Estimated by a model fitted to DFT

surrogate HSE gives an Ag-for-C substitution paired with an O-for-C substitution in 4H-silicon carbide (space group No. 186) (remark: shallow levels aren't counted) a double acceptor level (-1/-2) above E_v of 3.06 eV.
ML-predicted HSE predicts that a Nb-for-Hf substitution paired with the F interstitial in monoclinic hafnium oxide (space group No. 14) (remark: shallow levels aren't counted) has a double acceptor level (-1/-2) above E_v of 4.68 eV.